Source of all values: a machine-learned model estimating the named method's output, not calculations or measurements. Some random noise has been added.

With ML-predicted r2SCAN+rVV10, the relaxed adhesion energy (work per area to split the interface, minimized over which surface keeps the impurity) for an interface holding 1.3e15 atoms/cm² of B between Bi(0001) and calcium hexaboride-type YB6(111) (remark: this method has passed no lab check, and failed one on pairs that react) is 0.5 J/m².
ML-predicted r2SCAN+rVV10 predicts the work of separation for Sc(0001) on TiSi-ended Mn5Si3-type Ti5Si3(0001) with a sheet density of 3.5e14 F atoms per cm² trapped beneath the film (remark: this method has passed no lab check, and failed one on pairs that react) to be about 2.31 J/m2.
The relaxed work of separation (impurity left on the energetically preferred surface) obtained with ML-predicted r2SCAN+rVV10 for the Au(111)/rutile-type RuO2(100) stack with a sheet density of 1.3e15 Mn atoms per cm² between the layers (remark: this method has passed no lab check, and failed one on pairs that react) is about 2.8 J/m2.
System: the Pt(111)/PtCoO2(01-12) (delafossite structure) junction incorporating O impurities at 1.2e15 cm⁻² (remark: not checked against measurements); functional: ML-predicted r2SCAN; relaxed work of adhesion: about 1.1 J/m².
The entry for an overlayer of Ru(0001) on Ti-ended tetragonal perovskite-type PbTiO3(100) with H at a dose of 3.1e14 cm^-2 at the buried interface (remark: not checked against measurements) records the ML-predicted r2SCAN work of separation as about 1.2 J/m².
For a film of Al(111) on B-ended aluminium diboride-type AlB2(0001) with 8.6 atoms/nm² of Zr at the interface (remark: not checked against measurements), the relaxed work of separation (impurity left on the energetically preferred surface) at the ML-predicted r2SCAN level of theory is 2.8 J/m2.
